Estimates for ideal, clean interfaces

| formula | theory | remark | work of separation W_sep [J/m²] |
|---|---|---|---|
| P213 RhSi(100) on Fm-3m Li2Te(110) | surrogate r²SCAN+rVV10 | this method failed a lab check: work of separation | 0.84 |
| cubic Ca(111)/hexagonal LaZn₅(101̄0) interface | surrogate r²SCAN+rVV10 | - | 1.81 |
| orthorhombic Ru₅Si₃(100)/tetragonal ZrO₂(101) interface | surrogate r²SCAN+rVV10 | this method failed a lab check: work of separation | 1.66 |
| tetragonal ZnGa₂Se₄(100)/tetragonal CaGeN₂(001) interface | surrogate r²SCAN+rVV10 | - | 1.31 |
| R-3m Sb(0001) on Pm-3m Po(100) | surrogate r²SCAN+rVV10 | - | 0.47 |
| hexagonal Zr(0001)/tetragonal VNi₃(112) interface | surrogate r²SCAN+rVV10 | - | 4.63 |
| cubic V(100)/orthorhombic PtO₂(010) interface | surrogate r²SCAN+rVV10 | this method failed a lab check: work of separation | 7.12 |
| P63/mmc Ti2InN(0001) on Cmcm Hf3AlN(001) | surrogate r²SCAN+rVV10 | - | 3.72 |